Estimated by a model fitted to DFT

Q: What does estimated HSE06 give for the 1NN complex of interstitial Li with Y on the Ga sublattice in β-Ga2O3?
A: The binding energy in the neutral charge state is 0.07 eV.

Q: What does surrogate HSE06 give for the 1NN complex of In occupying one Zr site with Cl occupying one O site in monoclinic ZrO2?
A: The fixed-charge binding energy for Cl_O(+1) + In_Zr(-1) → Cl_O–In_Zr(0) is 0.88 eV.